formula & symmetry & method & electron effective mass [electron masses] \\
\hline
monoclinic ZnCr2(SO3)4 & Pc, #7 & ML-r2SCAN+U & 5.8 \\